Estimated by a model fitted to DFT

At the ML-r2SCAN+rVV10 level, Fm-3m NbC(100) on R-3m RbSmSe2(10-14) (remark: this method failed a lab check: work of separation) shows a work of separation of 0.74 J m⁻².

At the ML-r2SCAN+rVV10 level, cubic TiPtSn(100) deposited on trigonal ZrS2(0001) shows a work of separation of 0.93 J m⁻².

At the ML-r2SCAN+rVV10 level, C2 Ni5Ge3(100) on Fd-3m C(110) (remark: this method failed a lab check: work of separation) shows a work of separation of 3.79 J m⁻².

At the ML-r2SCAN+rVV10 level, cubic ZrRu(110) deposited on monoclinic CuAl(001) shows a work of separation of 3.48 J m⁻².